Estimates for ideal, clean interfaces

## tetragonal MoO2(100) grown on Bi2Se3O10(100)
estimated r2SCAN+rVV10 results
remark: this method failed a lab check: work of separation
work of separation: 0.53 J/m^2

## Bi2In4S9(001) grown on Sb2Se3(100)
estimated r2SCAN+rVV10 results
work of separation: 0.48 J/m^2